Estimates for ideal, clean interfaces

ZnCr$_{2}$O$_{4}$(100) with a LaSF(001) overlayer
functional: ML-estimated r2SCAN+rVV10
work of separation: 2.02 J/m²